Neural-network predictions for materials that may not exist (not simulated directly)

compound & symmetry & system & method & remark & result \\
\hline
Sc2Ga4O9 & P-3c1 & at 300 K & ML-DFT-r2SCAN & - & κ$_L$ (isotopically pure) 7 W/m-K \\
SrWSe4 & P21/c & Se vacancy & ML-DD-RSH-CAM & further charges may be stable & E(0/-1) - E$_{VBM}$ 2.2 eV \\
junction between HgCdTe (Hg fraction 0.5625) and InSb (substrate: CdTe(001)) & - & - & ML-HSE06 + spin-orbit coupling & this method failed a lab check & ΔE$_v$ (Hg$_{0.5625}$Cd$_{0.4375}$Te relative to InSb) -0.3 eV \\
GeBi$_3$Te$_3$BrF$_4$ & No. 33 & - & ML-r²SCAN and HSE06 & - & static dielectric constant 46 \\
Fr2NaNbHgF9 & Cmce & - & ML-DFT-r2SCAN & - & hole effective mass 29 m_0 \\
La$_2$MgRh$_4$Sn$_3$ (111) & No. 115 & - & ML-DFT-r2SCAN & - & vacuum work function 3.7 eV \\
CdCN3H6I3 & C2/c & - & ML-r²SCAN+rVV10 & - & hole effective mass 2.0 m_0 \\
CdAl$_4$Sb$_4$Se (11$\bar{2}$0) & No. 160 & from the bulk band edges & ML-DFT-HSE06 & - & ionization potential (IP) 5.2 eV \\
Ru(0001) (P6$_3$/mmc)/CaO(100) (Fm$\bar{3}$m) stack, lattice match 2 & - & - & ML-r²SCAN+rVV10 with HSE06 band edges & this method failed a lab check & electron injection barrier 2.6 eV \\
NaW$_2$(PO$_4$)$_3$ (100) & No. 82 & - & ML-r²SCAN+rVV10 & - & ionization potential (IP) 5.7 eV \\
Li2In2Te3S & C2 & - & ML-r²SCAN and r²SCAN+rVV10 & - & ε$_{inf}$ 6.2 \\
non-crystalline Te$_{26.3}$Mg$_{6.5}$In$_{3.2}$O$_{64}$ & - & - & ML-r²SCAN+rVV10 & a learned potential made the glass & mass per unit volume 5.4 g/cm3 \\
NiC$_2$N$_2$Te$_2$ (2L) & - & - & ML-r²SCAN+rVV10 & this method failed a lab check & work of adhesion 0.26 J/m² \\
non-crystalline Si$_{35.9}$La$_{5.4}$O$_{16.4}$N$_{42.3}$ & - & - & ML-r²SCAN+rVV10 & a learned potential made the glass & per-atom formation energy -1.7 eV per atom \\
Sn2GeO4 & P2/c & at 300 K & ML-DFT-r2SCAN & - & κ$_L$ (isotopically pure) 2.4 W/m-K \\
non-crystalline arsenic-antimony-tellurium-selenium (34 at.% As, 12 at.% Sb, 15 at.% Te and 39 at.% Se) & - & - & ML-r²SCAN+D3 & a learned potential made the glass & estimated band gap excluding tail states 1.4 eV \\
BaSr$_2$HfMg$_{24}$Zn$_7$S$_{36}$ & No. 215 & - & ML-r²SCAN+rVV10 & - & modulus of rigidity 21 GPa \\
amorphous As8Se88Te4 & - & - & ML-r²SCAN+rVV10 & a learned potential made the glass & per-atom formation energy 0.1 eV per atom \\
1L MoSSe (Se side down) supported on Cd(0001) & - & - & ML-r²SCAN+rVV10 with HSE06 band edges & this method failed a lab check & electron injection barrier 0.5 eV \\
a-SiO$_2$/a-HfO$_2$ heterostructure with a ternary oxide interlayer of 75 cation% P and 25 cation% Na & - & - & ML-DFT-r2SCAN & a learned potential made the glass; this method failed a lab check; the HfO2 is largely crystalline & ΔV$_{th}$ -0.83 V \\
AuSn(0001) (P6$_3$/mmc)/Gd$_3$GaO$_6$(110) (Cmc2$_1$) interface & - & - & ML-r²SCAN+rVV10 & this method failed a lab check & interfacial work of separation 0.9 J/m² \\
Na3NbS4 & P-43m & interstitial S & ML-r²SCAN+rVV10 with HSE06 band edges & further charges may be stable & E(0/-1) - E$_{VBM}$ 3.0 eV \\
Zn-doped Ag at 400 K & - & - & ML-DFT-r2SCAN & - & ΔG$_{seg}$ (bulk → GB) -0.1 eV \\
Bi$_4$MgS$_7$ & No. 164 & - & ML-r²SCAN+rVV10 & - & estimated band gap 1.2 eV \\